Learned estimates of DFT results for known or invented materials (not calculations)

formula	symmetry	system	theory	formation energy [eV]
MgSiO3	Fmmm	neutral Va_{Si}, Si-rich conditions	ML-r2SCAN	13.3
Ni2Mg12Zn7	Cmme	neutral Va_{Zn}, Zn-rich conditions	ML-r2SCAN	0.4
PbSn2Te4	R-3m	neutral Va_{Pb}, Pb-rich conditions	ML-r2SCAN	1.3
Mn(OH)Br	C2/m	neutral Va_{O}, O-rich conditions	ML-r2SCAN+U	3.8
RhAsO4	Cmcm	neutral O vacancy, O-rich	ML-r2SCAN+U	2.2
Sc5CuO8	C2	neutral Va_{O}, O-rich conditions	ML-r2SCAN+rVV10	5.7
Sr3NiNb2O9	P-3m1	neutral Nb vacancy, Nb-rich	ML-r2SCAN+U	14.0
BaCaMgSbAs	Cmc21	neutral Va_{As}, As-rich conditions	ML-r2SCAN+rVV10	3.9
ScAlSe3	R32	neutral Va_{Se}, Se-rich conditions	ML-r2SCAN	3.4
K3Na21Sb8S32	R-3m	neutral Va_{S}, S-rich conditions	ML-r2SCAN	0.7
NiB2S4O16	P-1	neutral Va_{O}, O-rich conditions	ML-r2SCAN	2.4
Cu2Mo3S4	P-1	neutral S vacancy, S-rich	ML-r2SCAN	3.0
Zr3Te	I-4	neutral Va_{Te}, Te-rich conditions	ML-r2SCAN	4.2
Li2HfWO6	Pc	neutral Va_{O}, O-rich conditions	ML-r2SCAN	5.7
YScPd4Al2	P-6m2	neutral Va_{Pd}, Pd-rich conditions	ML-r2SCAN	2.0
TiGa	Cmcm	neutral Ga vacancy, Ga-rich	ML-r2SCAN	2.6
Ti2Nb3V5P2Ru3	R3m	neutral P vacancy, P-rich	ML-r2SCAN	4.7
Cu2CdGeSeTe3	Cm	neutral Va_{Cu}, Cu-rich conditions	ML-r2SCAN	0.1
Sr8Ir2In	C2/m	neutral Va_{Sr}, Sr-rich conditions	ML-r2SCAN	1.1
V2Os3Al	P4/mmm	neutral Va_{Al}, Al-rich conditions	ML-r2SCAN	3.1
ScTi2SnN	P4/mmm	neutral Va_{N}, N-rich conditions	ML-r2SCAN	4.1
FeHSe2	Pca21	neutral Va_{H}, H-rich conditions	ML-r2SCAN+rVV10	0.8
MgCaTe2	I-42d	neutral Va_{Te}, Te-rich conditions	ML-r2SCAN	3.9
Na2CuMnO4	P2/m	neutral Va_{Na}, Na-rich conditions	ML-r2SCAN+U	3.3
CuBi	P63/mmc	neutral Va_{Bi}, Bi-rich conditions	ML-r2SCAN	0.9
olivine-type Ca2SiSe4	-	neutral Va_{Se}, Se-rich conditions	ML-r2SCAN	3.0
SnSiSe3	P21/m	neutral Se vacancy, Se-rich	ML-r2SCAN+rVV10	1.8
MgTi2MoO7	Immm	neutral O vacancy, O-rich	ML-r2SCAN	4.9
Hf3TiO2(AsO4)4	Cm	neutral Va_{O}, O-rich conditions	ML-r2SCAN	2.0
YP5O14	Pnma	neutral O vacancy, O-rich	ML-HSE06	3.6
BaMgRhIn3	Pmma	neutral Va_{Ba}, Ba-rich conditions	ML-r2SCAN	2.8
Ti3S	I-4	neutral Va_{S}, S-rich conditions	ML-r2SCAN	4.7